Neural-network predictions for possibly hypothetical materials (not calculations):

[ML-r²SCAN+rVV10] NiAl (110)/B-terminated Ta₂B (001) (remark: this method failed a lab check): W_sep = 3.8 J m⁻²
[ML-r²SCAN+rVV10] Ag (111)/Ta₂C (011̄1) (remark: this method failed a lab check): W_sep = 2.5 J m⁻²